Values estimated by a neural network for real and hypothetical materials

Task: estimate the ML-HSE06 hybrid DFT result for a Se-site vacancy (V(Se)) in monoclinic Cs2Se2O7 in No. 15 (remark: further charges may be stable).
Answer: transition level above valence band (0/-1) 3.6 eV

Q: What does ML-r²SCAN with HSE06 band edges give for S on As's site in MgAs2 in I4122 (remark: further charges may be stable)?
A: The transition level above valence band (0/-1) is 1.3 eV.

Task: estimate the ML-DD-RSH-CAM result for Sb vacancy in Na2Li2Y3SbS8 in R-3m (remark: further charges may be stable).
Answer: transition level above valence band (0/-1) 0.6 eV

Q: What does ML-DD-RSH-CAM give for As vacancy in Be2GeSiAs4 in I-4 (remark: further charges may be stable)?
A: The transition level above valence band (0/-1) is 1.0 eV.

Q: What does ML-r²SCAN+rVV10 with HSE06 band edges give for Mn on Sb's site in Sb2S3 in P-1 (remark: further charges may be stable)?
A: The transition level above valence band (0/-1) is 1.0 eV.

Q: What does ML-r²SCAN+rVV10 with HSE06 band edges give for S substituting for F (S(F)) in monoclinic Ca2BiF in No. 14 (remark: further charges may be stable)?
A: The transition level above valence band (0/-1) is 0.2 eV.

Q: What does ML-r²SCAN+rVV10 with HSE06 band edges give for Mg on In's site in Ag2InAlTe4 in I-4 (remark: further charges may be stable)?
A: The transition level above valence band (0/-1) is 0.0 eV.

Q: What does ML-r²SCAN with HSE06 band edges give for Ge substituting for P (Ge(P)) in tetragonal CaP2 in No. 96 (remark: further charges may be stable)?
A: The transition level above valence band (0/-1) is 0.9 eV.

Task: estimate the ML-r²SCAN with HSE06 band edges result for N on O's site in Gd3ScO6 in Cmc21 (remark: further charges may be stable).
Answer: transition level above valence band (0/-1) 2.0 eV

Q: What does ML-r²SCAN with HSE06 band edges give for Pt substituting for Mg (Pt(Mg)) in monoclinic Mg2Si2As3P in No. 5 (remark: further charges may be stable)?
A: The transition level above valence band (0/-1) is 1.0 eV.

Task: estimate the ML-r²SCAN with HSE06 band edges result for interstitial P in CeCd3P3 in P63/mmc (remark: further charges may be stable).
Answer: transition level above valence band (0/-1) 0.6 eV

Q: What does ML-DD-RSH-CAM give for Ga on Se's site in SrGa2Se4 in Fddd (remark: further charges may be stable)?
A: The transition level above valence band (0/-1) is 2.5 eV.

Q: What does ML-HSE06 hybrid DFT give for a N-site vacancy (V(N)) in monoclinic Ga2WN4 in No. 4 (remark: further charges may be stable)?
A: The transition level above valence band (0/-1) is 2.8 eV.

Task: estimate the ML-r²SCAN with HSE06 band edges result for Y on Ce's site in Na6CeO5 in I4mm (remark: further charges may be stable).
Answer: transition level above valence band (0/-1) 1.4 eV

Q: What does ML-r²SCAN with HSE06 band edges give for a Co interstitial (Co(i)) in triclinic GaCo2N3 in No. 2 (remark: further charges may be stable)?
A: The transition level above valence band (0/-1) is 1.5 eV.

Q: What does ML-r²SCAN+rVV10 with HSE06 band edges give for a Sc-site vacancy (V(Sc)) in tetragonal ScCuCdGeSe4 in No. 82 (remark: further charges may be stable)?
A: The transition level above valence band (0/-1) is 0.3 eV.

Task: estimate the ML-r²SCAN with HSE06 band edges result for Sb substituting for Sn (Sb(Sn)) in tetragonal Cu2TeSnSe4 in No. 121 (remark: further charges may be stable).
Answer: transition level above valence band (0/-1) 0.5 eV

Q: What does ML-HSE06 hybrid DFT give for a Te-site vacancy (V(Te)) in double perovskite Sr2CdTeO6 (remark: further charges may be stable)?
A: The transition level above valence band (0/-1) is 2.0 eV.

Task: estimate the ML-r²SCAN+rVV10 with HSE06 band edges result for In substituting for Cd (In(Cd)) in tetragonal Cd4TeSeS2 in No. 121 (remark: further charges may be stable).
Answer: transition level above valence band (0/-1) 1.9 eV

Task: estimate the ML-HSE06 hybrid DFT result for O substituting for Sb (O(Sb)) in rhombohedral CdInSbTe in No. 160 (remark: further charges may be stable).
Answer: transition level above valence band (0/-1) 0.8 eV

Task: estimate the ML-HSE06 hybrid DFT result for Zn on Ge's site in CdGeN2 in I-42d (remark: further charges may be stable).
Answer: transition level above valence band (0/-1) 0.9 eV

Task: estimate the ML-HSE06 hybrid DFT result for N substituting for Te (N(Te)) in orthorhombic CaZr2TeO8 in No. 65 (remark: further charges may be stable).
Answer: transition level above valence band (0/-1) 1.6 eV

Task: estimate the ML-DD-RSH-CAM result for Ge on As's site in BeCdSn2As4 in I-4 (remark: further charges may be stable).
Answer: transition level above valence band (0/-1) 0.1 eV

Q: What does ML-HSE06 hybrid DFT give for a Cu-site vacancy (V(Cu)) in orthorhombic CuNpSe2 in No. 62 (remark: further charges may be stable)?
A: The transition level above valence band (0/-1) is 0.1 eV.

Q: What does ML-r²SCAN+rVV10 with HSE06 band edges give for Fe on Nb's site in Ag3NbSe2S2 in Cmm2 (remark: further charges may be stable)?
A: The transition level above valence band (0/-1) is 0.8 eV.

Task: estimate the ML-HSE06 hybrid DFT result for a Cd-site vacancy (V(Cd)) in tetragonal CdZnS2 in No. 115 (remark: further charges may be stable).
Answer: transition level above valence band (0/-1) 1.0 eV

Q: What does ML-HSE06 hybrid DFT give for a Te-site vacancy (V(Te)) in monoclinic BiTeO4 in No. 5 (remark: further charges may be stable)?
A: The transition level above valence band (0/-1) is 1.5 eV.

Task: estimate the ML-HSE06 hybrid DFT result for Ir substituting for Si (Ir(Si)) in monoclinic MnSiP5 in No. 8 (remark: further charges may be stable).
Answer: transition level above valence band (0/-1) 0.9 eV

Task: estimate the ML-r²SCAN with HSE06 band edges result for Cl on O's site in Ga(IO3)3 in P63 (remark: further charges may be stable).
Answer: transition level above valence band (0/-1) 3.1 eV

Task: estimate the ML-r²SCAN+rVV10 with HSE06 band edges result for P substituting for S (P(S)) in orthorhombic WMoS4 in No. 38 (remark: further charges may be stable).
Answer: transition level above valence band (0/-1) 0.1 eV

Task: estimate the ML-r²SCAN with HSE06 band edges result for Fe on Y's site in Y2O3 in Ia-3 (remark: further charges may be stable).
Answer: transition level above valence band (0/-1) 3.5 eV

Q: What does ML-HSE06 hybrid DFT give for Co substituting for Mg (Co(Mg)) in monoclinic MgSiO3 (magnesium metasilicate) in No. 15 (remark: further charges may be stable)?
A: The transition level above valence band (0/-1) is 5.7 eV.